Machine-learning estimates, not calculations

Within ML-predicted HSE, the C_i–Lu_Hf center in monoclinic HfO2 (P2_1/c) is found to have a complex binding energy (> 0 is attractive) for Fermi level at the host's own trapped hole's level of 0.7 eV. The Si_Al–As_N center in wurtzite AlN (P6_3mc) was studied in surrogate HSE, where its complex binding energy (> 0 is attractive) for (As_N–Si_Al)⁺³ from As_N⁺² + Si_Al⁺¹ equals -0.85 eV. Migration of the Cr interstitial in 3C-SiC (F-43m) (neutral) was studied in surrogate HSE, where its migration barrier equals 3.35 eV. Within ML-HSE, migration of the Mn interstitial in rutile TiO2 (P4_2/mnm) (+1 charge state) is found to have a migration barrier of 1.21 eV. Within surrogate HSE, migration of the Fe interstitial in bulk 2H-WSe2 (P6_3/mmc) (+1 charge state) is found to have a migration barrier of 0.67 eV. Hf on Ga's site next to a vacancy of Ga in wurtzite GaN (P63mc) was studied in ML-predicted HSE, where its complex binding energy (> 0 is attractive) for neutral pair from neutral constituents equals 2.82 eV. Within surrogate r²SCAN, migration of the C interstitial in α-quartz GeO2 (P3_121) (neutral) is found to have a migration barrier of 2.38 eV. The S_N–Ge_Si center in beta-Si3N4 (P6_3/m) was studied in surrogate HSE, where its complex binding energy (> 0 is attractive) for (Ge_Si–S_N)⁻³ from Ge_Si⁻² + S_N⁻¹ equals 0.4 eV. Within ML-estimated HSE, Cu on B's site next to O on N's site in BN (F-43m) is found to have a complex binding energy (> 0 is attractive) for (Cu_B–O_N)⁰ from Cu_B⁻¹ + O_N⁺¹ of 2.11 eV. The Sn_Zn–Ga_O center in B4 ZnO was studied in estimated HSE, where its complex binding energy (> 0 is attractive) for (Ga_O–Sn_Zn)⁺⁵ from Ga_O⁺³ + Sn_Zn⁺² equals -1.83 eV. Within ML-predicted HSE, W on Si's site next to interstitial K in Si2N2O (Cmc21) (remark: shallow levels aren't counted) is found to have an E_c − ε(+1/0) of 2.36 eV. Within surrogate HSE, interstitial Cl next to interstitial H in diamond cubic Si (Fd-3m) is found to have a complex binding energy (> 0 is attractive) for (Cl_i–H_i)⁰ from Cl_i⁺¹ + H_i⁻¹ of 1.72 eV. The Zr_W–Sc_W center in tungstenite (WS2) (P6_3/mmc) was studied in ML-HSE, where its complex binding energy (> 0 is attractive) for (Sc_W–Zr_W)⁻¹ from Sc_W⁻¹ + Zr_W⁰ equals 0.21 eV. The Si_O–P_Al center in alpha-Al2O3 (R-3c) was studied in ML-HSE, where its complex binding energy (> 0 is attractive) for (P_Al–Si_O)⁺¹ from P_Al⁺² + Si_O⁻¹ equals 3.19 eV. The F_i–Sn_Hf center in zircon-type HfSiO4 was studied in estimated HSE, where its complex binding energy (> 0 is attractive) for Fermi energy at the valence band edge equals -0.02 eV. Within estimated HSE, the Si_Sc–In_Sc center in C-type Sc2O3 (remark: shallow levels aren't counted) is found to have an ε(+1/−1) − E_v of 4.94 eV.